## Sr3Ir2C (C2/c)
ML-DFT (r2SCAN) results
vibrational free energy at 600 K: -188 meV/atom

## copper indium oxide (Cu2InO4) (C2/c, #15)
ML-r²SCAN+U results
vibrational free energy at 600 K: -44 meV/atom

## NaLi7VP7O8 (I-4)
ML-DFT (r2SCAN) results
vibrational free energy at 600 K: -43 meV/atom

## Gd6Ni5SnPt6 (I4/mmm)
ML-DFT (r2SCAN) results
vibrational free energy at 600 K: -211 meV/atom